# Surrogate-model predictions for materials that may not exist (not calculations)

Crystal & Symmetry & Case & Functional & Remark & Result \\
\hline
monoclinic Cs$_{7}$PSe$_{6}$ & #7 & $\mathrm{Se_{i}}$ defect, at the allowed chemical potentials that minimize its formation energy & ML-r2SCAN with HSE06 band edges & further charges may be stable & formation energy with Fermi level in mid gap 0.58 eV \\
β-Zr$_{2}$N$_{2}$S(10-12) & - & from the bulk band edges & ML-HSE06 & - & ionization potential 4.07 eV \\
tetragonal NbSi$_{2}$(110) & #139 & - & an ML model of the study of adsorption in HSE06+D4 (starting from r2SCAN's structures) & - & adsorption energy of Cl by HSE06+D4 -1.77 eV \\
amorphous S84Sc9La7 oxynitride with 18% N & - & - & ML-HSE06 & a learned potential made the glass & estimated gap with tail states 4.43 eV \\
orthorhombic InPbRbTe$_{3}$ & #63 & - & ML-r2SCAN & - & shear modulus 9.9 GPa \\
1L PdSe$_{2}$/Pt(111) & - & - & ML-r2SCAN+rVV10 & - & unrelaxed work of separation 1.78 J/m² \\
triclinic Ir$_{9}$Ra$_{17}$Cr(001) & #1 & - & ML-r2SCAN & - & surface energy 0.30 J/m² \\
trigonal CoCaZnF$_{6}$ & #163 & - & ML-r2SCAN+U and HSE06 & - & electronic permittivity 2.19 \\
K(110) on TaN(10−11) (ε-TaN structure) & - & - & ML-r2SCAN+rVV10 & this method failed a lab check & work of separation 1.01 J/m² \\
cubic NiFe$_{2}$K & #216 & - & ML-r2SCAN & - & energy of formation 0.26 eV per atom \\
melt-quenched amorphous As$_{14}$Si$_{31}$Ga$_{55}$ & - & - & ML-r2SCAN+D3 & a learned potential made the glass & estimated gap without tail states 1.69 eV \\
hexagonal DyTa$_{4}$N$_{3}$(10-10) & #194 & - & ML-PBEsol & - & surface energy 2.34 J/m² \\
orthorhombic NiAgS & #62 & vacancy-mediated Ag self-diffusion, ion charge: 1, path: the easiest & ML-r2SCAN on a learned potential's paths & - & migration barrier 0.14 eV \\
monoclinic MnTiY$_{2}$O$_{6}$ & #14 & $\mathrm{V_{O}}^{0}$ defect, under oxygen-rich conditions & ML-r2SCAN & - & defect formation energy 6.23 eV \\
Tl(0001) on PbO(001) (litharge structure) & - & - & ML-r2SCAN+rVV10 with HSE06 band edges & - & electron barrier 0.63 eV \\
monoclinic YCu$_{2}$I$_{6}$ & #14 & - & ML-r2SCAN+rVV10 & - & energy of formation -0.78 eV per atom \\